Estimates for ideal, clean interfaces

We ran ML-estimated r2SCAN+rVV10 on Pnnm NiSb2(010) on R-3m Sr2NBr(0001) (remark: this method failed a lab check: work of separation) and found that its work of separation is 0.44 J/m².
We ran ML-estimated r2SCAN+rVV10 on Pnnm NiSb2(010) on Cmcm Ta3N5(001) (remark: this method failed a lab check: work of separation) and found that its work of separation is 1.13 J/m².
When tetragonal YSi$_{2}$(001) on a tetragonal Bi$_{2}$O$_{2}$Te(103) substrate is calculated with ML-estimated r2SCAN+rVV10 (remark: this method failed a lab check: work of separation), the work of separation is 1.13 J/m².
When I-42d CuBSe2(110) on P-3m1 MgI2(0001) is calculated with ML-estimated r2SCAN+rVV10, the work of separation is 0.19 J/m².
When tetragonal Ca$_{4}$As$_{2}$O(001) on a tetragonal BaSe$_{3}$(001) substrate is calculated with ML-estimated r2SCAN+rVV10, the work of separation is 0.86 J/m².
We ran ML-estimated r2SCAN+rVV10 on a Mg(0001)/Mo$_{2}$N(001) (anti-anatase structure) stack (remark: this method has passed no lab check, and failed one on pairs that react) and found that its work of separation is 2.43 J/m².
When P6/mmm ZrB2(10-11) on C2/m Pt3Si(10-1) is calculated with ML-estimated r2SCAN+rVV10, the work of separation is 3.61 J/m².
When α-Pt$_{2}$Si(100) on a cubic YZn(110) substrate is calculated with ML-estimated r2SCAN+rVV10, the work of separation is 3.32 J/m².
When cubic ZrRu(100) on a CrB-type TaB(010) substrate is calculated with ML-estimated r2SCAN+rVV10, the work of separation is 7.39 J/m².
We ran ML-estimated r2SCAN+rVV10 on TiO$_{2}$(112) [I4$_{1}$/amd] on a cubic BeSe(110) substrate and found that its work of separation is 1.13 J/m².
When cubic TbHg(111) on a hexagonal Ti$_{2}$GaC(0001) substrate is calculated with ML-estimated r2SCAN+rVV10, the work of separation is 3.1 J/m².
When tetragonal TiAl(101) on a tetragonal MoO$_{2}$(001) substrate is calculated with ML-estimated r2SCAN+rVV10, the work of separation is 3.23 J/m².
When cubic Li$_{2}$Te(110) on an orthorhombic PbCl$_{2}$(100) substrate is calculated with ML-estimated r2SCAN+rVV10, the work of separation is 0.53 J/m².
When P63/mmc AlTi4N3(0001) on I4/mcm Ta2Si(112) is calculated with ML-estimated r2SCAN+rVV10, the work of separation is 4.75 J/m².
When monazite NdPO$_{4}$(001) on a tetragonal Pr$_{2}$O$_{2}$Te(101) substrate is calculated with ML-estimated r2SCAN+rVV10, the work of separation is 0.92 J/m².
We ran ML-estimated r2SCAN+rVV10 on hexagonal YCu$_{5}$(11-21) on a tetragonal SrGa$_{4}$(101) substrate and found that its work of separation is 2.62 J/m².
When orthorhombic YGe$_{3}$(001) on a trigonal BaZnO$_{2}$(0001) substrate is calculated with ML-estimated r2SCAN+rVV10 (remark: this method failed a lab check: work of separation), the work of separation is 1.14 J/m².
When β-W(100) on a tetragonal Ni$_{2}$B(101) substrate is calculated with ML-estimated r2SCAN+rVV10, the work of separation is 5.37 J/m².
We ran ML-estimated r2SCAN+rVV10 on NaCl-type TbTe(100) on a tetragonal PbTiO$_{3}$(210) substrate (remark: this method failed a lab check: work of separation) and found that its work of separation is 1.68 J/m².
When cubic ScPdSb(100) on a trirutile MgSb$_{2}$O$_{6}$(100) substrate is calculated with ML-estimated r2SCAN+rVV10, the work of separation is 2.09 J/m².
When tetragonal K$_{2}$UO$_{4}$(001) on a cubic Li$_{2}$Se(110) substrate is calculated with ML-estimated r2SCAN+rVV10, the work of separation is 0.44 J/m².
We ran ML-estimated r2SCAN+rVV10 on cubic LuMg(110) on a monoclinic BaBiO$_{3}$(111) substrate (remark: this method failed a lab check: work of separation) and found that its work of separation is 5.1 J/m².
When a Sc(0001)/WB(110) (α-MoB structure) stack is calculated with ML-estimated r2SCAN+rVV10 (remark: this method has passed no lab check, and failed one on pairs that react), the work of separation is 4.16 J/m².
We ran ML-estimated r2SCAN+rVV10 on rock-salt TbAs(100) on a tetragonal Ba$_{2}$SnO$_{4}$(001) substrate (remark: this method failed a lab check: work of separation) and found that its work of separation is 1.08 J/m².
We ran ML-estimated r2SCAN+rVV10 on tetragonal SrS$_{2}$(112) on a tetragonal AgYTe$_{2}$(100) substrate and found that its work of separation is 0.42 J/m².
We ran ML-estimated r2SCAN+rVV10 on I4/mcm SrS2(001) on I4/mmm Cs2HgO2(001) and found that its work of separation is 0.28 J/m².
When tetragonal NbAs(001) on a hexagonal NiAs(10-11) substrate is calculated with ML-estimated r2SCAN+rVV10, the work of separation is 3.81 J/m².
When a Zn(0001)/RuO$_{2}$(101) (rutile structure) stack is calculated with ML-estimated r2SCAN+rVV10 (remark: this method has passed no lab check, and failed one on pairs that react), the work of separation is 1.59 J/m².
We ran ML-estimated r2SCAN+rVV10 on Cmcm VB(001) on P-3m1 TiSe2(0001) and found that its work of separation is 1.37 J/m².
We ran ML-estimated r2SCAN+rVV10 on Fm-3m Rh(111) on P63/mmc K3P(10-10) (remark: this method failed a lab check: work of separation) and found that its work of separation is 0.76 J/m².
We ran ML-estimated r2SCAN+rVV10 on I4/mcm Ni2B(101) on Fm-3m LiF(100) (remark: this method failed a lab check: work of separation) and found that its work of separation is 0.49 J/m².
When tetragonal KN$_{3}$(112) on a cubic ZnSe(100) substrate is calculated with ML-estimated r2SCAN+rVV10, the work of separation is 0.54 J/m².